# Predictions of a model fitted to DFT for real and hypothetical materials (not first-principles results)

Task: estimate the ML-r2SCAN result for Bi2Rb3CsO5 [No. 8].
Answer: isotopically pure average lattice thermal conductivity at 300 K (r2SCAN, BTE) 0.71 W/(m·K)

Task: estimate the ML-r2SCAN result for ZnCoO4·H2O [C2/c] (at 300 K).
Answer: lattice contribution to thermal conductivity in the isotopically pure limit 6.1 W/(m·K)

Task: estimate the ML-r²SCAN+rVV10 result for H29C25N7O5 [No. 2] (temp. 300 K).
Answer: lattice contribution to thermal conductivity in the isotopically pure limit 1.51 W/(m·K)

Task: estimate the ML-r2SCAN result for Y6NbVO14 [Pnma] (temperature: 300).
Answer: isotopically pure average lattice thermal conductivity at 300 K (r2SCAN, BTE) 2.19 W/(m·K)